# Predictions of a model fitted to DFT for known or invented materials (not simulated directly)

orthorhombic Tl2BeF4(100) with a tetragonal Ba2Nb5O9(001) overlayer
functional: ML-r²SCAN+rVV10
remark: this method failed a lab check
work of separation: 0.93 J/m²

cubic FeSi(100) with a triclinic Nb2Se9(001) overlayer
functional: ML-r²SCAN+rVV10
remark: this method failed a lab check
work of separation: 1.85 J/m²

Fm-3m Al(111) on P63/mmc Hf3Al3C5(0001)
functional: ML-r²SCAN+rVV10
remark: this method failed a lab check
work of separation: 2.37 J/m²

Fm-3m SrF2(110) on Fm-3m LiF(100)
functional: ML-r²SCAN+rVV10
remark: this method failed a lab check
work of separation: 0.47 J/m²

cubic CaO(100) with an orthorhombic NiSi(001) overlayer
functional: ML-r²SCAN+rVV10
remark: this method failed a lab check
work of separation: 1.35 J/m²

monoclinic PbTi3O7(001) with an orthorhombic Rb2Se3(110) overlayer
functional: ML-r²SCAN+rVV10
remark: this method failed a lab check
work of separation: 0.52 J/m²

Fm-3m Cu(110) on Fm-3m SrS(100)
functional: ML-r²SCAN+rVV10
remark: this method failed a lab check
work of separation: 1.05 J/m²

tetragonal Sm2O2Te(103) with a trigonal Te(10-10) overlayer, lattice match 2
functional: ML-r²SCAN+rVV10
remark: this method failed a lab check
work of separation: 0.46 J/m²

R-3m PtCoO2(0001) on Pbca ZnSb(001)
functional: ML-r²SCAN+rVV10
remark: this method failed a lab check
work of separation: 3.78 J/m²

P6/mmm TaB2(10-11) on R-3c NdAlO3(01-12), fit 2
functional: ML-r²SCAN+rVV10
remark: this method failed a lab check
work of separation: 1.48 J/m²

cubic ZnGa2O4(111) with a sillenite Bi12SiO20(100) overlayer, lattice match 2
functional: ML-r²SCAN+rVV10
remark: this method failed a lab check
work of separation: 2.12 J/m²

wolframite InNbO4(010) with a L21 Co2FeAl(100) overlayer
functional: ML-r²SCAN+rVV10
remark: this method failed a lab check
work of separation: 2.16 J/m²

P-4m2 CdZnTe2(112) [zincblende (110)] on P4mm PbTiO3(100)
functional: ML-r²SCAN+rVV10
remark: this method failed a lab check
work of separation: 0.43 J/m²

hexagonal NbSi2(0001) with a rutile IrO2(110) overlayer, lattice match 2
functional: ML-r²SCAN+rVV10
remark: this method failed a lab check
work of separation: 3.61 J/m²

Fm-3m PbSe(100) on F-43m ZnSe(110)
functional: ML-r²SCAN+rVV10
remark: this method failed a lab check
work of separation: 0.35 J/m²

tetragonal BaTiO3(110) with an orthorhombic YGe3(010) overlayer
functional: ML-r²SCAN+rVV10
remark: this method failed a lab check
work of separation: 1.99 J/m²

orthorhombic Mg2SiO4(100) with a monoclinic ScTaO4(110) overlayer
functional: ML-r²SCAN+rVV10
remark: this method failed a lab check
work of separation: 1.66 J/m²

cubic NaCl(100) with a rhombohedral GeTe(11-20) overlayer
functional: ML-r²SCAN+rVV10
remark: this method failed a lab check
work of separation: 0.22 J/m²

R3m MoS2(0001) on R-3 MgTiO3(0001)
functional: ML-r²SCAN+rVV10
remark: this method failed a lab check
work of separation: 0.43 J/m²

hexagonal CdSe(11-20) with a rhombohedral Ca2PI(0001) overlayer
functional: ML-r²SCAN+rVV10
remark: this method failed a lab check
work of separation: 0.22 J/m²

monoclinic Li3TaO4(001) with a trigonal HfS2(0001) overlayer
functional: ML-r²SCAN+rVV10
remark: this method failed a lab check
work of separation: 0.36 J/m²

F-43m CdSe(100) on P-4m2 CdZnTe2(100) [zincblende (110)]
functional: ML-r²SCAN+rVV10
remark: this method failed a lab check
work of separation: 0.62 J/m²

orthorhombic Cu3Sn(001) with an orthorhombic ScGe(111) overlayer
functional: ML-r²SCAN+rVV10
remark: this method failed a lab check
work of separation: 1.84 J/m²

tetragonal NbTe4(100) with a cubic NdB6(111) overlayer
functional: ML-r²SCAN+rVV10
remark: this method failed a lab check
work of separation: 0.59 J/m²